These calculated values have been blurred a little, so none is exact

When a Zr_Si-C_O pair in alpha-quartz silicon dioxide (P3_221, #154) is calculated with approximate hybrid DFT (HSE06) (remark: C_O–Zr_Si(+2) may not be converged), the binding energy (C_O²⁺ + Zr_Si⁰ → (C_O–Zr_Si)²⁺, positive means attraction) is 1.3 eV. We ran approximate hybrid DFT (HSE06) on C on S's site next to a vacancy of W in 2H-WS2 (P63/mmc) and found that its binding energy (p-type limit, EF = Ev, positive means attraction) is 1.74 eV. We ran approximate hybrid DFT (HSE06) on a V_As-Si_Al pair in cubic aluminium arsenide (remark: Si_Al–v_As can rearrange into a lower defect) and found that its binding energy (Si_Al⁺ + V_As⁺ → (Si_Al–V_As)²⁺, positive means attraction) is -0.14 eV. When a P_C-Be_C pair in cubic diamond (carbon) is calculated with approximate hybrid DFT (HSE06), the binding energy (neutral pair from neutral constituents, positive means attraction) is 5.49 eV.